# Predictions of a model fitted to DFT (not simulated directly)

amorphous Bi0.52Ti0.48O1.74 | ML-r2SCAN+rVV10 (remark: a learned potential made the glass) | ΔE_form: -2.40 eV atom⁻¹
amorphous Ge23Te66S11 | ML-r2SCAN+rVV10 (remark: a learned potential made the glass) | ΔE_form: 0.02 eV atom⁻¹
amorphous H88N8Ge4 at 2.926 g/cm³ | ML-r2SCAN+rVV10 (remark: a learned potential made the glass) | ΔE_form: 0.09 eV atom⁻¹
amorphous Si0.63Ti0.17Ta0.14In0.06O2.04 | ML-r2SCAN+rVV10 (remark: a learned potential made the glass) | ΔE_form: -2.96 eV atom⁻¹
amorphous WBOxNy (W:B = 54:46, O:N = 65:35) | ML-r2SCAN+rVV10 (remark: a learned potential made the glass) | ΔE_form: -1.74 eV atom⁻¹
amorphous Hf0.38W0.29Ta0.18Zr0.15O2.38 | ML-r2SCAN+rVV10 (remark: a learned potential made the glass) | ΔE_form: -3.05 eV atom⁻¹
amorphous Zr69Fe31 oxide | ML-r2SCAN+rVV10 (remark: a learned potential made the glass) | ΔE_form: -3.29 eV atom⁻¹
amorphous Ni0.42Ta0.17B0.41 | ML-DFT (r2SCAN) (remark: a learned potential made the glass) | ΔE_form: -0.24 eV atom⁻¹
amorphous Ta0.54Al0.46O2.04 | ML-r2SCAN+rVV10 (remark: a learned potential made the glass) | ΔE_form: -3.09 eV atom⁻¹
amorphous In0.72Ga0.14Hf0.08Sr0.06O1.51 | ML-r2SCAN+rVV10 (remark: a learned potential made the glass) | ΔE_form: -2.07 eV atom⁻¹
amorphous Si–B–C–N (37 at.% Si, 15 at.% B, 29 at.% C and 19 at.% N, density 2.934 g/cm³) | ML-r2SCAN+rVV10 (remark: a learned potential made the glass) | ΔE_form: -0.19 eV atom⁻¹
amorphous Fe0.76Ta0.12B0.12 | ML-DFT (r2SCAN) (remark: a learned potential made the glass) | ΔE_form: 0.08 eV atom⁻¹
amorphous Ga0.06Sb0.63Te0.28S0.03 | ML-r2SCAN+rVV10 (remark: a learned potential made the glass) | ΔE_form: 0.02 eV atom⁻¹
amorphous As0.45Se0.55 | ML-r2SCAN+rVV10 (remark: a learned potential made the glass) | ΔE_form: -0.02 eV atom⁻¹
amorphous Ti0.55P0.45O2.225 | ML-r2SCAN+rVV10 (remark: a learned potential made the glass) | ΔE_form: -2.89 eV atom⁻¹
amorphous Ni0.49Fe0.42P0.09 | ML-DFT (r2SCAN) (remark: a learned potential made the glass) | ΔE_form: -0.05 eV atom⁻¹
amorphous Ni45Zr39B16 | ML-DFT (r2SCAN) (remark: a learned potential made the glass) | ΔE_form: -0.35 eV atom⁻¹
amorphous Sr0.49Ta0.4Y0.11O1.655 | ML-r2SCAN+rVV10 (remark: a learned potential made the glass) | ΔE_form: -3.31 eV atom⁻¹
amorphous Si0.46Ti0.38P0.16O2.08 | ML-r2SCAN+rVV10 (remark: a learned potential made the glass) | ΔE_form: -2.97 eV atom⁻¹
amorphous Hf0.55Ta0.45 (density 2.462 g/cm³) | ML-r2SCAN+rVV10 (remark: a learned potential made the glass) | ΔE_form: 0.35 eV atom⁻¹
amorphous Hf47Ba29Al24 oxide | ML-r2SCAN+rVV10 (remark: a learned potential made the glass) | ΔE_form: -3.50 eV atom⁻¹
amorphous Fe57P17W26 | ML-DFT (r2SCAN) (remark: a learned potential made the glass) | ΔE_form: 0.06 eV atom⁻¹
amorphous Zr0.75Sn0.11Ge0.14 | ML-r2SCAN+rVV10 (remark: a learned potential made the glass) | ΔE_form: -0.37 eV atom⁻¹
amorphous SiAlOxNy (Si:Al = 85:15, O:N = 72:28) | ML-r2SCAN+rVV10 (remark: a learned potential made the glass) | ΔE_form: -2.37 eV atom⁻¹
amorphous Ta0.4P0.31La0.29O2.21 | ML-r2SCAN+rVV10 (remark: a learned potential made the glass) | ΔE_form: -3.12 eV atom⁻¹
amorphous Y93Si7 oxide | ML-r2SCAN+rVV10 (remark: a learned potential made the glass) | ΔE_form: -3.77 eV atom⁻¹
amorphous Si0.64Al0.32Y0.04O1.82 | ML-r2SCAN+rVV10 (remark: a learned potential made the glass) | ΔE_form: -3.05 eV atom⁻¹
amorphous Sb56O12Te27In5 | ML-r2SCAN+rVV10 (remark: a learned potential made the glass) | ΔE_form: -0.14 eV atom⁻¹
amorphous As0.04Sb0.89Te0.07 | ML-r2SCAN+rVV10 (remark: a learned potential made the glass) | ΔE_form: 0.11 eV atom⁻¹
amorphous Zr0.44Si0.44N0.12 (density 2.506 g/cm³) | ML-r2SCAN+rVV10 (remark: a learned potential made the glass) | ΔE_form: -0.65 eV atom⁻¹
amorphous Si0.68Ti0.17P0.15O2.075 | ML-r2SCAN+rVV10 (remark: a learned potential made the glass) | ΔE_form: -2.91 eV atom⁻¹
amorphous Ta0.18Te0.2Se0.62 | ML-r2SCAN+rVV10 (remark: a learned potential made the glass) | ΔE_form: -0.41 eV atom⁻¹